{"formula": "tetragonal Hf3 La1", "sg": "I4/mmm, No. 139", "xc": "ML-r2SCAN", "interband part of Im ε(ω) at a photon energy of 1 eV": 42.6}